These calculated values have been blurred a little, so none is exact.

For InGaP2(100) [P-4m2] [zincblende (110)] with a calcium iodide (0001) [P-3m1] overlayer, the approximate r2SCAN+rVV10 with HSE06 band edges CBO (CaI2 relative to InGaP2) is 0.45 eV.
Within approximate r2SCAN+rVV10 with HSE06 band edges, the VBO (MgO relative to Ge) for germanium(100) [Fd-3m] with a magnesium oxide (100) [Fm-3m] overlayer comes to about -1.63 eV.
For a defect pair of W replacing In and Sn replacing Ga (W_In–Sn_Ga) in InGaZnO4 (P2/m, ordered mixed crystal) (remark: Sn_Ga–W_In(+4) can rearrange into a lower defect; Sn_Ga–W_In(+4) may not be converged; Sn_Ga–W_In(+3) can rearrange into a lower defect), the charge-state transition level (4+/3+) under the CBM at the approximate DFT-HSE06 level of theory is 0.8 eV.
Density functional theory with approximate r2SCAN (Ansatz, on a learned potential's structure, mesh ang: 32) puts the segregation energy per defect for a Σ3(111) grain boundary in Mo with O in hole 2, in a 2-fold cell at about -2.53 eV.
The work of separation for R-3c AlF3(01-12) on I-42m Zr3GeO8(001), according to approximate r2SCAN+rVV10, is 1.8 J/m2.
[approximate DFT-r2SCAN] The energy of segregation from the silicon interior to the interface for P substituting for Ge or Si at the Si0.5Ge0.5/Si(111) heterointerface (0.65×10¹⁴/cm²) (remark: the alloy is an ordered stand-in) is about 0.07 eV.
For a defect pair of an interstitial H atom and vanadium replacing Si in 4H-SiC, the pair binding energy (energy cost of separating the pair) for neutral defects at the approximate DFT-HSE06 level of theory is 2.1 eV.
This section concerns vanadium interstitial migration in SiO2 (P3221, α-quartz, charge state +2, unpaired electrons: 3), whose migration barrier along [0 0 1] in approximate DFT-HSE06 is about 0.4 eV.
In this work, the VBO (WSe2 relative to PtSSe) for the 2D heterostructure PtSSe/tungsten diselenide (remark: this method failed a lab check: barrier for holes) at the approximate r2SCAN+rVV10 with HSE06 band edges level is 0.62 eV.
Our approximate DFT-r2SCAN estimate of the segregation energy per defect for the Ru(10-11) GB with S_Ru at the compressed site is about -1.2 eV.
For the E_seg,min of C in W at 700 K, approximate DFT-r2SCAN yields -3.5 eV.
Result for Na interstitial migration in ordered In0.5Ga0.5As (P-4m2, ordered zinc-blende, charge state +1), approximate DFT-HSE06 level, migration barrier within the (0 0 1) plane: 0.39 eV.
The approximate DFT-r2SCAN data give the interface segregation energy with respect to a bulk-like site in GaAs for boron sitting on gallium or indium sites where the In0.5Ga0.5P layer meets the underlying GaAs(001) (1.56×10¹⁴/cm²) as about -0.07 eV.
System: the 2D heterostructure molybdenum ditelluride/In2Se3-tet; functional: approximate r2SCAN+rVV10 with HSE06 band edges; CBO (MoTe2 relative to In2Se3-tet): 0.8 eV.
The entry for Zr-vacancy-assisted migration of Zr-site In in ZrO2 (P21/c, monoclinic, charge state -5) (remark: The guest and the vacancy have formal charges of one sign, so they may repel, and be kept together only by the definition) records the approximate DFT-r2SCAN migration barrier along [0 0 1] as about 1.92 eV.
For the pair binding energy (energy cost of separating the pair) for neutral defects for a defect pair of an O-site vacancy and Zr replacing Hf (V_O–Zr_Hf) in ferroelectric orthorhombic HfO2, the approximate DFT-HSE06 value is -0.76 eV.
In this work, the interface segregation energy with respect to a bulk-like site in GaSb for the InAs/GaSb(001) heterojunction with an interfacial N_Sb defect (1.33×10¹⁴/cm²) at the approximate DFT-HSE06 level is -0.24 eV.
